Surrogate-model predictions

At the ML-r²SCAN+rVV10 level, the cubic YMg(100)/tetragonal BaO2(001) interface (remark: this method failed a lab check: work of separation) shows an ideal work of separation of 7.61 J/m².
According to ML-r²SCAN+rVV10, Fd-3m YNi2(100) on Pna21 LiB3O5(100) (remark: this method failed a lab check: work of separation) has an ideal work of separation of 1.59 J/m².